Learned estimates of DFT results for real and hypothetical materials (not calculations).

monoclinic Hg2ZnS3 [Cc, #9], mercury diffusing interstitially, ion charge: 3, path: the easiest by ML-HSE06 on a learned potential's paths => migration barrier 0.40 eV
orthorhombic NiSO3 [Pnma, #62], nickel vacancy diffusion, ion charge: 2, path: the easiest by ML-r2SCAN on a learned potential's paths => migration barrier 1.57 eV
tetragonal Mn5Si3 [I4/mcm, #140], manganese vacancy diffusion, path: the easiest by ML-r2SCAN on a learned potential's paths => migration barrier 1.12 eV
orthorhombic lanthanum sesquitelluride (La2Te3) [Fddd, #70], lanthanum vacancy diffusion, ion charge: 3, path: the easiest by ML-HSE06 on a learned potential's paths => migration barrier 1.21 eV
triclinic BaSrGa2Se5 [P-1, #2], barium diffusing interstitially, ion charge: 2, path: the easiest by ML-HSE06 on a learned potential's paths => migration barrier 0.68 eV
monoclinic Sr2SnGeS4 [Cm, #8], germanium vacancy diffusion, ion charge: 1, path: the easiest by ML-HSE06 on a learned potential's paths => migration barrier 1.17 eV
monoclinic YAgTh2Te6 [C2/m, #12], silver vacancy diffusion, ion charge: 1, path: the easiest by ML-HSE06 on a learned potential's paths => migration barrier 0.97 eV
cubic Y16Ge2Sb6Rh [Im-3, #204], yttrium diffusing interstitially, path: the easiest by ML-r2SCAN on a learned potential's paths => migration barrier 0.83 eV